Approximate values from a learned model

We ran ML-r2SCAN on Al₂SnO₅ (Pnnm) (at a temperature of 300 K) and found that its lattice thermal conductivity is 6.0 W/(m K).

When Pd₂GeTeO₆ (P3̄1c) is calculated with ML-r2SCAN, the r2SCAN gap without the coupling is 0.50 eV.

We ran ML-r2SCAN on Sr₂Si₃O₈ (R3̄m) and found that its Debye temperature of the mean phonon frequency is 885 K.

When C₆H₁₄O₆ (P2₁) is calculated with ML-r2SCAN+rVV10, the density is 1.53 g/cm³.

When DyAgPb (P6₃mc) is calculated with ML-r2SCAN, the elastic constant (C13) is 42 GPa.

We ran ML-r2SCAN+U on Ca₂LaOsO₆ (Pc) and found that its electron mass (along c) is 6.5 m_e.

We ran ML-r2SCAN on TiNb4 (R-3m) and found that its resistivity times mean free path along best axis is 5.70 ×10⁻¹⁶ Ω m².

We ran ML-r2SCAN on In3Ga2Ir27Pt4 (P21/m) and found that its resistivity times mean free path along worst axis is 22.1 ×10⁻¹⁶ Ω m².

When FrAuH₂ (R3̄m) is calculated with ML-r2SCAN+rVV10, the hole density of states mass is 3.19 m_e.

When K4Rb8H6I3Cl3 (P2/m) is calculated with ML-r2SCAN+SOC, the conduction spin splitting is 0.0 meV.

We ran ML-r2SCAN on AuAsTe₂ (P6̄m2) and found that its magnetic moment is 0.000 μB per atom.

We ran ML-r2SCAN on Be₂Ga₄Cu₄Po₃S₇ (P2₁/m) and found that its strongest infrared line's intensity is 1206 km/mol.